Estimates for ideal, clean interfaces

rhombohedral PdCoO2(0001) on top of rhombohedral Sr2NI(10-14) by ML-r²SCAN+rVV10 (remark: this method failed a lab check: work of separation) => work of separation 1.96 J/m2
cubic Laves phase ScNi2(111) on top of cubic ThN(111) by ML-r²SCAN+rVV10 => work of separation 3.83 J/m2
tetragonal CuInSe2(101) on top of orthorhombic BaAu2P4(001) by ML-r²SCAN+rVV10 => work of separation 0.71 J/m2
CuPd(110) on BN(0001) (layered boron nitride structure) by ML-r²SCAN+rVV10 (remark: this method failed its lab check) => work of separation 0.53 J/m2
tetragonal TiGa3(001) on top of tetragonal CaMoO4(001) by ML-r²SCAN+rVV10 (remark: this method failed a lab check: work of separation) => work of separation 1.76 J/m2
hexagonal Hf(0001) on top of monoclinic CaGa4O7(100) by ML-r²SCAN+rVV10 (remark: this method failed a lab check: work of separation) => work of separation 3.37 J/m2
orthorhombic NiGe(011) on top of orthorhombic Ru5Si3(010) by ML-r²SCAN+rVV10 => work of separation 3 J/m2
tetragonal Nb5Si3(110) on top of rhombohedral Al2O3(01-12) by ML-r²SCAN+rVV10 (remark: this method failed a lab check: work of separation) => work of separation 2.35 J/m2
cubic ZrN(100) on top of monoclinic Sc2Si2O7(110) by ML-r²SCAN+rVV10 (remark: this method failed a lab check: work of separation) => work of separation 1.64 J/m2
P4/nmm ZrSiS(001) on I-42m Zr3GeO8(001) by ML-r²SCAN+rVV10 (remark: this method failed a lab check: work of separation) => work of separation 1.67 J/m2
cubic Ge(110) on top of ferroelectric orthorhombic HfO2(110) by ML-r²SCAN+rVV10 => work of separation 1.09 J/m2
rhombohedral MgPSe3(0001) on top of palmierite-type Ba3P2O8(0001) by ML-r²SCAN+rVV10 => work of separation 0.26 J/m2